Estimates, from a fitted model

Columns: ML-estimated volume per atom [Å³]; ML-estimated formation enthalpy [eV/atom]; ML-estimated bulk modulus K [gigapascals]; ML-estimated Young's modulus [gigapascals]; ML-estimated thermal conductivity [W/mK]
Cs3Mo2HCO13 is 17.36 -1.6 23 26.6 0.91
orthorhombic EuBrCl (No. 62) is 26.8 -2.6 38 43.2 0.99
Na0.6Co0.9Ni0.1O2 is 10.86 -1.4 90 100 5.6
Pr5Bi3Br is 29.9 -1.2 58 71 2.48
Mn2CsSiH3O8 is 12.30 -1.9 44 69 1.95
CuZr6Br12 is 26.2 -1.5 35 45.5 1.31
LaAs2Au2 is 21.2 -0.69 90 85 9.9
TaVMn2N6 is 11.36 -0.63 140 174 5.9